Machine-learning estimates, not calculations

- zinc-blende BN (F-43m), interstitial Au diffusion, q = -1: ML-HSE06 hybrid DFT migration barrier 2.29 eV